Learned estimates of DFT results for materials that may not exist (not simulated directly).

According to ML-r²SCAN+rVV10 with HSE06 band edges, monolayer WSi2N4 on Mo(100) (remark: this method failed a lab check) has an Ec − EF at the interface of 0.3 eV.